ML estimates for possibly hypothetical materials:

Pd3Mn4B7 (space group Cmcm) was studied in ML-r2SCAN meta-GGA, where its transport spin polarization equals 13 %.

Within ML-r2SCAN meta-GGA, Mn7Fe6Ir4Rh2 (space group P63/mmc) is found to have a transport spin polarization of 21 %.

Cu3Cr2Ta(PO4)6 (space group P1, No. 1) was studied in ML-r2SCAN+U, where its transport spin polarization equals 99 %.

BaNd4Mn5O15 (space group C2/m, No. 12) was studied in ML-r2SCAN+U (remark: 4f moments left out), where its transport spin polarization equals 100 %.

Within ML-r2SCAN meta-GGA, Mn3Ni3Te7RhAu (space group Cmcm, No. 63) is found to have a transport spin polarization of 33 %.

Au3IrZn (space group C2/m, No. 12) was studied in ML-r2SCAN meta-GGA, where its transport spin polarization equals 25 %.

Within ML-r2SCAN meta-GGA, Ce2Sc6Al7Os9Pd10 (space group P-4m2) is found to have a transport spin polarization of -7 %.

Within ML-r2SCAN meta-GGA, CePd2Zn3 (space group Cmce) is found to have a transport spin polarization of -23 %.

Within ML-r2SCAN meta-GGA, TiRu2Sn2 (space group Pmmn, No. 59) is found to have a transport spin polarization of 10 %.

Zr5Fe2Ni21Bi3B7 (space group P-4m2, No. 115) was studied in ML-r2SCAN meta-GGA, where its transport spin polarization equals 16 %.

Within ML-r2SCAN meta-GGA, NaAs2OsO6 (space group Fm-3m, No. 225) is found to have a transport spin polarization of -44 %.

Within ML-r2SCAN+rVV10, La3MnS6 (space group R3, No. 146) is found to have a transport spin polarization of 100 %.

Within ML-r2SCAN+U, Cu3ZnF7 (space group R3m) is found to have a transport spin polarization of -100 %.

Within ML-r2SCAN meta-GGA, YTi2Co9 (space group P2/c, No. 13) is found to have a transport spin polarization of 50 %.

Within ML-r2SCAN+U, Ni2CoGa3(PO4)6 (space group R3, No. 146) is found to have a transport spin polarization of 62 %.

Fe12Ni27SnGe6 (space group Amm2, No. 38) was studied in ML-r2SCAN meta-GGA, where its transport spin polarization equals 75 %.